Machine-learning estimates, not calculations

Zr(0001) on VB(101) (CrB structure) by estimated r²SCAN+rVV10 (remark: this method has passed no lab check, and failed one on pairs that react) => work of separation 4.25 J/m²
cubic Fe3O4(100)/cubic MgRh2O4(100) interface by estimated r²SCAN+rVV10 (remark: this method failed a lab check: work of separation) => work of separation 3.78 J/m²
trigonal CaIr2P2(10-10)/hexagonal CaAgAs(10-10) interface by estimated r²SCAN+rVV10 => work of separation 1.89 J/m²
orthorhombic IrGe(001)/hexagonal ZrTe(11-20) interface by estimated r²SCAN+rVV10 => work of separation 2.19 J/m²
cubic Pt(100)/rhombohedral Pt2Te3(0001) interface by estimated r²SCAN+rVV10 => work of separation 2.16 J/m²
Fm-3m PbS(100) on Pnma MgB4(001) by estimated r²SCAN+rVV10 => work of separation 1.27 J/m²
monoclinic SnNb2O6(100)/orthorhombic Mg2PN3(100) interface by estimated r²SCAN+rVV10 => work of separation 1.01 J/m²
cubic Na2S(110)/cubic CaF2(110) interface by estimated r²SCAN+rVV10 => work of separation 0.6 J/m²
I4/mmm In(101) on Fm-3m Co2FeAl(110) by estimated r²SCAN+rVV10 => work of separation 2.15 J/m²
Im-3m Mo(100) on P-3m1 MgI2(01-11) by estimated r²SCAN+rVV10 (remark: this method failed a lab check: work of separation) => work of separation 1.2 J/m²
trigonal Ag2F(01-11)/hexagonal Ti3AlC2(0001) interface by estimated r²SCAN+rVV10 => work of separation 4.03 J/m²
orthorhombic CaCl2(100)/rhombohedral CaGa2As2(10-14) interface by estimated r²SCAN+rVV10 => work of separation 0.51 J/m²
cubic Au(110)/tetragonal Fe2B(101) interface by estimated r²SCAN+rVV10 => work of separation 2.93 J/m²
hexagonal MoS2(0001)/cubic SrZrO3(110) interface by estimated r²SCAN+rVV10 => work of separation 0.38 J/m²
Cmcm CaTi2O4(001) on R-3m RbHoS2(10-14) by estimated r²SCAN+rVV10 (remark: this method failed a lab check: work of separation) => work of separation 1.07 J/m²
Pnma SrCO3(001) on R-3 ZnTiO3(0001) by estimated r²SCAN+rVV10 => work of separation 0.93 J/m²
Pm-3m RuAl(100) on Pm-3n V3Sb(100) by estimated r²SCAN+rVV10 => work of separation 5.64 J/m²
monoclinic NbAs2(20-1)/cubic La(100) interface by estimated r²SCAN+rVV10 => work of separation 3.07 J/m²
hexagonal WC(10-10)/rhombohedral NaScO2(10-14) interface by estimated r²SCAN+rVV10 (remark: this method failed a lab check: work of separation) => work of separation 0.79 J/m²
cubic VIr3(111)/orthorhombic CaTi2O4(001) interface by estimated r²SCAN+rVV10 => work of separation 2.86 J/m²
hexagonal Hf5Ge3(0001)/trigonal AgScSe2(0001) interface by estimated r²SCAN+rVV10 (remark: this method failed a lab check: work of separation) => work of separation 2.46 J/m²
Na(110) on BaO(110) (rock salt structure) by estimated r²SCAN+rVV10 (remark: this method failed a lab check: a work of adhesion's change between two substrates) => work of separation 0.61 J/m²
cubic Si(111)/orthorhombic Cu2CdSiSe4(010) interface by estimated r²SCAN+rVV10 => work of separation 1.2 J/m²
cubic NdSe(100)/cubic Li(111) interface by estimated r²SCAN+rVV10 => work of separation 0.93 J/m²
tetragonal Na2HgO2(001)/tetragonal K2PtCl4(001) interface by estimated r²SCAN+rVV10 => work of separation 0.26 J/m²
cubic ScRh3(100)/hexagonal GaN(10-10) interface by estimated r²SCAN+rVV10 (remark: this method failed a lab check: work of separation) => work of separation 2.81 J/m²
Pm-3m SrTl(111) on Fm-3m TbAs(100) by estimated r²SCAN+rVV10 => work of separation 1.13 J/m²
hexagonal ZrNi3(10-10)/orthorhombic Ti3B4(001) interface by estimated r²SCAN+rVV10 => work of separation 4.15 J/m²
cubic PdGa(100)/orthorhombic Co2Si(001) interface by estimated r²SCAN+rVV10 => work of separation 3.11 J/m²
Fm-3m PbS(110) on P-4m2 InGaAs2(112) [zincblende (110)] by estimated r²SCAN+rVV10 => work of separation 0.92 J/m²
hexagonal Ti2GaC(0001)/tetragonal Zr2Ni(101) interface by estimated r²SCAN+rVV10 => work of separation 3.7 J/m²
R-3m KTbS2(0001) on P-3m1 CaMg2Sb2(0001) by estimated r²SCAN+rVV10 => work of separation 0.29 J/m²